ML-r2SCAN meta-GGA predicts that the a-SiO2/a-HfO2 heterostructure with a ternary oxide interlayer of 75 cation% P and 25 cation% La (remark: a learned potential made the glass; this method failed a lab check; the HfO2 is largely crystalline) has a Vth shift of -0.541 V.